# ML estimates for real and hypothetical materials

We ran ML-r2SCAN+rVV10 on the (11-20) face of B2Ba2MgO6 [No. 166] (from the bulk band edges) and found that its ionisation energy is 5.24 eV.
When the (001) face of FO4Tm3 [No. 15] (from the bulk band edges) is calculated with ML-HSE06 (remark: 4f levels left out), the ionisation energy is 7.24 eV.
We ran ML-r2SCAN on the (310) surface of NaBiO2 [C2/c] (from the bulk band edges) and found that its ionisation energy is 4.25 eV.
When the (011) face of CF3Na2O3Y [No. 61] (from the bulk band edges) is calculated with ML-r2SCAN, the ionisation energy is 6.56 eV.
We ran ML-HSE06 on the (010) face of gadolinium iron oxide (GdFeO3) [No. 62] (from the bulk band edges) and found that its ionisation energy is 6.10 eV.
We ran ML-r2SCAN on the (100) face of C6H4N2S4 [No. 14] (from the bulk band edges) and found that its ionisation energy is 5.21 eV.
When the (201) face of olivine-type Al2BeO4 (from the bulk band edges) is calculated with ML-HSE06, the ionisation energy is 8.89 eV.
We ran ML-HSE06 on the (110) face of rubidium potassium hafnium oxide (RbKHfO3) [No. 15] (from the bulk band edges) and found that its ionisation energy is 4.24 eV.
We ran ML-HSE06 on the (20-21) face of thulium aluminum sulfide (Tm7AlS15) [No. 145] (from the bulk band edges) (remark: 4f levels left out) and found that its ionisation energy is 6.05 eV.
We ran ML-HSE06 on the (10-11) face of barium tantalum vanadium oxide (Ba7Ta16VO48) [No. 162] (from the bulk band edges) and found that its ionisation energy is 5.71 eV.
We ran ML-HSE06 on the (100) face of tantalum aluminum gallium nitride (Ta6AlGaN12) [No. 11] (from the bulk band edges) and found that its ionisation energy is 6.04 eV.
When the (1-10) surface of Na4WSe4S [P-1] (from the bulk band edges) is calculated with ML-HSE06, the ionisation energy is 5.24 eV.
When the (110) surface of BiP [F-43m] (from the bulk band edges) is calculated with ML-HSE06, the ionisation energy is 4.65 eV.
When the (100) face of radium thulium oxide (RaTm2O4) [No. 63] (from the bulk band edges) is calculated with ML-HSE06 (remark: 4f levels left out), the ionisation energy is 4.63 eV.
We ran ML-r2SCAN on the (111) face of LuO6SbSr2 [No. 225] (from the bulk band edges) and found that its ionisation energy is 3.45 eV.
We ran ML-HSE06 on the (0001) face of barium niobium vanadium oxide (BaNb2V2O11) [No. 166] (from the bulk band edges) and found that its ionisation energy is 6.30 eV.
When the (3-1-21) surface of Sc2S3 [R-3] (from the bulk band edges) is calculated with ML-r2SCAN, the ionisation energy is 5.88 eV.
When the (100) face of BrO3SrV [No. 62] (from the bulk band edges) is calculated with ML-r2SCAN, the ionisation energy is 7.41 eV.
When the (010) face of BHg2LiS4 [No. 31] (from the bulk band edges) is calculated with ML-r2SCAN, the ionisation energy is 6.21 eV.
We ran ML-r2SCAN on the (010) face of GeLi2S3 [No. 9] (from the bulk band edges) and found that its ionisation energy is 6.36 eV.
We ran ML-r2SCAN on the (101) face of O6Sb3Sc [No. 142] (from the bulk band edges) and found that its ionisation energy is 5.69 eV.
We ran ML-HSE06 on the (010) face of B6Ge2O16Ra3 [No. 2] (from the bulk band edges) and found that its ionisation energy is 6.70 eV.
When the (001) face of NS2Zr [No. 11] (from the bulk band edges) is calculated with ML-HSE06, the ionisation energy is 6.65 eV.
We ran ML-HSE06 on the (211) face of copper magnesium aluminum selenide (CuMg2AlSe4) [No. 121] (from the bulk band edges) and found that its ionisation energy is 6.30 eV.
When the (001) face of CaO3Si [No. 62] (from the bulk band edges) is calculated with ML-HSE06, the ionisation energy is 7.46 eV.
We ran ML-r2SCAN on the (010) face of strontium aluminum oxide (Sr2Al2O5) [No. 55] (from the bulk band edges) and found that its ionisation energy is 4.59 eV.
When the (110) face of Nb2O7Rh2S [No. 141] (from the bulk band edges) is calculated with ML-r2SCAN, the ionisation energy is 5.69 eV.
When the (001) surface of NaBiNiWO6 [P21] (from the bulk band edges) is calculated with ML-r2SCAN, the ionisation energy is 5.36 eV.
We ran ML-r2SCAN on the (001) face of strontium silver sulfide (SrAg2S2) [No. 62] (from the bulk band edges) and found that its ionisation energy is 4.60 eV.
We ran ML-HSE06 on the (1-10) surface of MnInF6 [P-1] (from the bulk band edges) and found that its ionisation energy is 9.54 eV.
We ran ML-r2SCAN on the (110) face of double perovskite Ca2MnO6W (from the bulk band edges) and found that its ionisation energy is 4.74 eV.
When the (0001) face of Ag2MgO8RaV2 [No. 147] (from the bulk band edges) is calculated with ML-HSE06, the ionisation energy is 6.15 eV.